Q: What does an ML model of a dielectric-dependent hybrid+SOC give for the PbTiO$_3$–BaSnO$_3$ heterointerface on a (001) KTa$_{0.25}$Nb$_{0.75}$O$_3$ substrate (remark: this method failed a lab check)?
A: The band offset VBM(PbTiO$_3$) − VBM(BaSnO$_3$) is 1.69 eV.